Values estimated by a neural network for materials that may not exist (not simulated directly)

Al, dilute Ga solute
functional: ML-r2SCAN
solution energy relative to the elemental solute: 0.3 eV

Zr$_{0.44}$Hf$_{0.29}$La$_{0.27}$O$_{1.14}$N$_{0.49}$ glass
functional: ML-r2SCAN+rVV10
remark: a learned potential made the glass
elastic modulus: 122 GPa

InBr(010) with a Pd(100) overlayer, lattice match 2
functional: ML-r2SCAN+rVV10 with HSE06 band edges
remark: this method failed a lab check
n-type SBH: 0.7 eV

orthorhombic La$_{2}$Pt (110) (Pmmn)
functional: ML-r2SCAN
surface energy σ: 0.8 J m⁻²

PbZrO$_{3}$/LaSc$_{0.75}$In$_{0.25}$O$_{3}$ grown on K$_{0.5}$Na$_{0.5}$TaO$_{3}$(001)
functional: an ML model of a dielectric-dependent hybrid + spin-orbit coupling
remark: this method failed a lab check
conduction band offset of LaSc$_{0.75}$In$_{0.25}$O$_{3}$ with respect to PbZrO$_{3}$: 2.6 eV

S$_{73}$As$_{27}$ glass
functional: ML-r2SCAN+D3
remark: a learned potential made the glass
formation energy E$_{f}$: 0.0 eV/atom

amorphous HfO$_{2}$ with a ZrV metal gate
functional: ML-r2SCAN
remark: a learned potential made the glass
ideal work of separation with unrelaxed surfaces: 3.7 J m⁻²

Mn3IrSi3 (Pnma)
functional: ML-r2SCAN
plasma frequency: 2.3 eV